Properties predicted by machine learning for possibly hypothetical materials (not first-principles results)

[ML-HSE06] GeSe3 [P2_1/c, no. 14]: estimated band gap = 2.08 eV
[ML-HSE06] CsBa3SbZn2Ge3O14 [P2_1, no. 4]: estimated band gap = 4.44 eV
[ML-DD-r²SCANH with spin-orbit coupling] LaCd3PSe3 [R3m]: estimated band gap = 2.01 eV
[ML-HSE06] Cs4Cu2Hg6Te6Se3 [P6_3mc, no. 186]: estimated band gap = 1.10 eV
[ML-HSE06] Rb2Cd2Si2O7 [C2/c, no. 15]: estimated band gap = 4.18 eV
[ML-HSE06] C5H5AgN3O6 [C2/c, no. 15]: estimated band gap = 2.43 eV
[ML-GW (G0W0 from r²SCAN)] Cs4MgAs2 [R-3m]: estimated band gap = 1.58 eV
[ML-HSE06] Co3Ag4Si [I4/mmm, no. 139]: estimated band gap = 0.00 eV
[ML-HSE06] Ca3Bi(BO3)3 [R-3]: estimated band gap = 4.92 eV
[ML-HSE06] C15H13Ag3O2 [P-1, no. 2]: estimated band gap = 3.40 eV
[ML-G0W0 with spin-orbit coupling] Cd3Te2S [C2/c, no. 15]: estimated band gap = 1.44 eV
[ML-HSE06] SnTa4Te8 [I-4m2, no. 119]: estimated band gap = 0.00 eV
[ML-HSE06] YbO2Ge2 [P-3m1, no. 164]: estimated band gap = 0.00 eV
[ML-HSE06] Mn2AsSe3 [Pm, no. 6]: estimated band gap = 0.00 eV
[ML-HSE06] C14H11NO4S [P-1]: estimated band gap = 3.47 eV
[ML-HSE06] Al6F19 [P1, no. 1]: estimated band gap = 7.06 eV
[ML-evGW0] Mg4Be9Se13 [P-1]: estimated band gap = 4.69 eV
[ML-HSE06] LiBa2Ga(CN2)4 [P2_12_12_1, no. 19]: estimated band gap = 5.18 eV
[ML-DD-r²SCANH with spin-orbit coupling] In2TeS2 [I4_1md, no. 109]: estimated band gap = 3.03 eV
[ML-evGW0] N2S3Cl [P6_3mc, no. 186]: estimated band gap = 3.40 eV
[ML-HSE06] Ca3GeSe2S2 [P31]: estimated band gap = 1.59 eV
[ML-HSE06] RbMg4As3 [P4/mmm, no. 123]: estimated band gap = 1.76 eV
[ML-HSE06] C26H20Pa2O2S4 [P-1, no. 2]: estimated band gap = 2.49 eV
[ML-HSE06] Y3Ti5Mo2N10 [P-31m, no. 162]: estimated band gap = 0.00 eV